Task: estimate the ML-r2SCAN+U result for FeKTeO6 (P312, no. 149).
Answer: conduction-band effective mass 4.2 m_0

Task: estimate the ML model of the study of adsorption in HSE06 (starting from r2SCAN's structures) result for the (0001) surface of Hf3NaB4 (P63/mmc, no. 194).
Answer: adsorption energy E_ads of F at the HSE06 level -2.35 eV